Estimated by a model fitted to DFT

According to ML-estimated HSE06, the 1NN complex of the Na-on-Ga substitution with a single Be interstitial in wurtzite GaN (space group P63mc) (remark: shallow levels aren't counted) has a position of the +1/0 level above the VBM of 0.41 eV.
At the ML-predicted HSE06 level, the 1NN complex of a single Si interstitial with substitutional Be on the Si site in alpha-quartz SiO2 shows a binding energy associated with Be_Si(-2) + Si_i(0) → Be_Si–Si_i(-2) of 1.34 eV.
According to ML-predicted HSE06, P on S's site next to Zn on Mo's site in bulk 2H-MoS2 has a binding energy (positive if they attract) (Fermi level at mid-gap) of 0.33 eV.
At the ML-HSE06 level, interstitial C beside an Al_La substitution in hexagonal La2O3 (space group P-3m1) shows a binding energy of the pair in charge state +2 of 1.54 eV.
According to ML-predicted HSE06, the Li_Zr-N_i pair in monoclinic ZrO2 (space group P21/c) has a reaction energy gain for Li_Zr(-3) + N_i(-2) → Li_Zr–N_i(-5) of -0.95 eV.
According to ML-predicted HSE06, a complex of substitutional Sc on the C sublattice and Ta in place of one Si atom in 4H-SiC (space group P63mc) has a reaction energy gain for Sc_C(+1) + Ta_Si(+1) → Sc_C–Ta_Si(+2) of 0.67 eV.
According to ML-estimated DFT-HSE06, substitutional Y on the Hf site paired with an interstitial vanadium atom in baddeleyite-type HfO₂ (remark: shallow levels aren't counted) has a (1+/0) level relative to the valence band maximum of 3.51 eV.
According to ML-estimated HSE06, Ge occupying one Al site as a nearest neighbour of Li substituting for Al in α-Al2O3 has a neutral complex dissociation energy of 5.53 eV.
According to ML-HSE06, S substituting for O paired with Zn substituting for Sc in bixbyite Sc2O3 (remark: shallow levels aren't counted) has a +5/+3 ionization level above the VBM of 0.39 eV.
At the surrogate HSE06 level, Ca in place of one Al atom paired with interstitial C in wurtzite AlN (space group P63mc) shows an association energy for Ca_Al(-1) + C_i(+1) → Ca_Al–C_i(0) of 1.12 eV.
According to estimated HSE06, the nearest-neighbour configuration of the O_P substitutional defect and one Mn atom in place of a host Ga atom in zinc-blende GaP (remark: shallow levels aren't counted) has a +1/0 level below the conduction band minimum of 2.1 eV.
At the ML-estimated HSE06 level, La on Hf's site next to Si on Zr's site in HfZrO4 (space group Pc) (an ordered alloy) (remark: shallow levels aren't counted) shows a location of ε(+2/+1) above the valence band edge of 0.47 eV.
According to ML-predicted HSE06, a nearest-neighbor pair of tin on the gallium site and an aluminum atom occupying a gallium site in zinc-blende GaAs (space group F-43m) has a fixed-charge binding energy (q = +1) of -0.01 eV.
According to estimated HSE06, the +2 state of interstitial He atoms in β-Ga2O3 has a rate-limiting migration barrier of 0.91 eV.
According to estimated r²SCAN, interstitial vanadium diffusion in zinc-blende boron arsenide (space group F-43m) (+2 charge state) has a migration barrier of 2.76 eV.
At the ML-predicted HSE06 level, substitutional Re on the In sublattice next to W at an In site in bixbyite In2O3 shows a fixed-charge binding energy (q = +6) of -2.64 eV.